In place of calculations or measurements, all entries below give a machine-learned model's estimate of what the named method would yield. Some random noise has been added.

For an interface between Cd and Si(001) containing interstitial Ti (remark: an idealized interface), the energy of segregation (dopant at the optimal interface site minus dopant in the semiconductor) at the estimated r2SCAN level of theory is -1.0 eV.
The short answer is that the estimated HSE06 defect-pair binding energy for Ba at a site normally held by Ge paired with one Ba atom in place of a host Si atom at nearest-neighbour distance in SiGe, ordered as zinc blende (the real alloy is random) (remark: all defects neutral) is about 2.4 eV.
Our estimated r2SCAN estimate of the impurity-modified work of separation for the Sn(100)-on-tugarinovite-type MoO2(-101) interface carrying P at a coverage of 0.83 ML (remark: not checked against measurements) is 0.41 J/m2.
Applied to B at an interstitial site as a nearest neighbour of one Ca atom in place of a host Si atom in silicon, estimated HSE06 gives the binding energy (neutral pair relative to its separate neutral parts, positive if bound) as 3.6 eV.
